compound; space group; functional; total (electronic + ionic) dielectric constant
NaMg₂AlS₄; I-42m; ML-r²SCAN; 6.4